# Output of a DFT surrogate for materials that may not exist (not first-principles results)

Calculations on Y₅RuBi₂ (No. 62) with ML-r²SCAN+rVV10 yield a formation energy of -0.75 eV per atom. Calculations on the (010) surface of TlMoReO7 (Cmc21) with ML-r²SCAN+U+rVV10 yield an ionization energy of 7.36 eV. Calculations on a film of ZrCr₂ on AlN(000-1) with ML-r2SCAN yield an interface energy of 1.74 J/m². Calculations on amorphous SiO₂/HfO₂ with a mixed-oxide dipole layer (75% V, 25% Eu) with ML-r2SCAN (remark: a learned potential made the glass; this method failed a lab check; the HfO2 is largely crystalline) yield a threshold shift of -0.255 V.